Properties predicted by machine learning

We ran ML-r2SCAN meta-GGA on a crystalline Zr3WN4 gate on a-HfO2, with 4.5 interfacial O atoms per nm² (remark: a learned potential made the glass; this method failed a lab check) and found that its EWF is 4.21 eV.
When a Mg3Zr gate on a-SiO2 is calculated with ML-r2SCAN meta-GGA (remark: a learned potential made the glass; this method failed a lab check), the EWF is 3.33 eV.
We ran ML-r2SCAN meta-GGA on a V3Hf gate on a-HfO2 (remark: a learned potential made the glass; this method failed a lab check) and found that its EWF is 3.59 eV.
When crystalline MoWC2 on amorphous ZrO2 is calculated with ML-r2SCAN meta-GGA (remark: a learned potential made the glass; this method failed a lab check), the EWF is 4.21 eV.
When a crystalline NbTa gate on a-HfSiO4 is calculated with ML-r2SCAN meta-GGA (remark: a learned potential made the glass; this method failed a lab check), the EWF is 4.09 eV.
When a Pd3Os gate on a-ZrO2 is calculated with ML-r2SCAN meta-GGA (remark: a learned potential made the glass; this method failed a lab check), the EWF is 4.64 eV.
We ran ML-r2SCAN meta-GGA on a Cu3Al gate on a-HfO2 (remark: a learned potential made the glass; this method failed a lab check) and found that its EWF is 3.85 eV.
We ran ML-r2SCAN meta-GGA on a Ni3Al gate on a-Al2O3, with 7 interfacial O atoms per nm² (remark: a learned potential made the glass; this method failed a lab check) and found that its EWF is 5.36 eV.
We ran ML-r2SCAN meta-GGA on OsTa on amorphous ZrO2 (remark: a learned potential made the glass; this method failed a lab check) and found that its EWF is 4.05 eV.
When a PtSn gate on a-HfO2 is calculated with ML-r2SCAN meta-GGA (remark: a learned potential made the glass; this method failed a lab check), the EWF is 4.44 eV.
We ran ML-r2SCAN meta-GGA on crystalline W3TaC4 on amorphous SiO2 (remark: a learned potential made the glass; this method failed a lab check) and found that its EWF is 4.18 eV.
When a TiTl gate on a-ZrO2, with 2 interfacial O atoms per nm² is calculated with ML-r2SCAN meta-GGA (remark: a learned potential made the glass; this method failed a lab check), the EWF is 3.74 eV.